ML estimates for materials that may not exist (not simulated directly).

Ge(111) with an Y₂Au overlayer by ML-r2SCAN → interfacial energy σ -1.0 J m-2
Sn₄CuS₂O₁₄H₆ (P-1) by ML-r2SCAN and HSE06 → static relative permittivity 13
bilayer CoCl2 by ML-r2SCAN+rVV10 (remark: this method failed a lab check) → work of separation W_sep 0.21 J m-2
amorphous silicon lanthanum oxynitride (Si₀.₇₆La₀.₂₄O₁.₀₄N₀.₅₆) by ML-r2SCAN with HSE06's shift (remark: a learned potential made the glass; this method failed a lab check) → predicted optical gap E_opt from Tauc extrapolation 4.9 eV
HfMo2 on diamond(111) by ML-r2SCAN with HSE06 band edges (remark: this method failed a lab check) → Φ_Bn 4.2 eV
CaGeN2 (I-42d) by ML-r2SCAN → static relative permittivity 15
RuBa₂Si₂O₈ (P4bm) by ML-r2SCAN+U (remark: without LO-TO splitting) → highest optical phonon frequency at Γ 1052 cm^-1
LiIr2Ga2Sn (P63/mmc), (11-24) surface by an ML model of the study of adsorption in HSE06 (starting from r2SCAN's structures) → adsorption energy E_ads of H at the HSE06 level -0.6 eV